# Machine-learning estimates for known or invented materials (not simulated directly)

Calculations on the rock salt-type KCl(001)–Tl(0001) interface with ML-r2SCAN+rVV10 with HSE06 band edges yield an n-type SBH of 2.54 eV. With ML-r2SCAN+rVV10 with HSE06 band edges, we obtain for Sn(100) on InTaO4(−111) (wolframite structure) an n-type SBH of 1.86 eV. With ML-r2SCAN+rVV10 with HSE06 band edges, we obtain for the B-type pentoxide-type Ta₂O₅(111)–AgMg(110) interface an n-type SBH of 0.57 eV. Calculations on the shcherbinaite-type V₂O₅(001)–Zn(0001) interface with ML-r2SCAN+rVV10 with HSE06 band edges yield an n-type SBH of 0.53 eV. With ML-r2SCAN+rVV10 with HSE06 band edges, we obtain for Y(0001) on Ta2O5(100) (B-type pentoxide structure) an n-type SBH of 0.63 eV. With ML-r2SCAN+rVV10 with HSE06 band edges, we obtain for the scheelite-type HfGeO₄(001)–Pt(001) interface an n-type SBH of 2.46 eV. Calculations on the fluorite-type ThO₂(111)–Rh(111) interface with ML-r2SCAN+rVV10 with HSE06 band edges yield an n-type SBH of 2.88 eV. Calculations on the litharge-type SnO(001)–Pt₃Sn(111) interface with ML-r2SCAN+rVV10 with HSE06 band edges yield an n-type SBH of -0.18 eV. With ML-r2SCAN+rVV10 with HSE06 band edges, we obtain for the rock salt-type SrO(110)–Cu(001) interface an n-type SBH of 1.71 eV. Calculations on the olivine-type BeAl₂O₄(101)–RuAl(110) interface with ML-r2SCAN+rVV10 with HSE06 band edges yield an n-type SBH of 4.51 eV. With ML-r2SCAN+rVV10 with HSE06 band edges, we obtain for the monazite-type LaPO₄(001)–Rh(111) interface an n-type SBH of 3.67 eV. With ML-r2SCAN+rVV10 with HSE06 band edges, we obtain for Rh(111) on MgO(110) (rock salt structure) an n-type SBH of 3.37 eV.